Values estimated by a neural network for materials that may not exist (not calculations).

Sr₃Rh₃Ti₂ (Pmmm, no. 47)
functional: ML-r2SCAN
Drude plasma frequency: 2.60 eV

monolayer phosphorene on Os(0001)
functional: ML-r2SCAN+rVV10
ideal work of separation (unrelaxed): 3.72 J m-2